Estimated by a model fitted to DFT

formula & symmetry & case & functional & remark & result \\
\hline
o-HfO$_2$ & Pca2$_1$ & hafnium-site boron complexed with oxygen-site fluorine & ML-predicted hybrid DFT (HSE06) & shallow levels aren't counted & transition level above valence band (-2/-3) 5.62 eV \\
monoclinic O$_2$Zr & P2$_1$/c & oxygen-site carbon complexed with interstitial oxygen & ML-predicted hybrid DFT (HSE06) & - & binding energy (positive if they attract) (Fermi level at mid-gap) 4.16 eV \\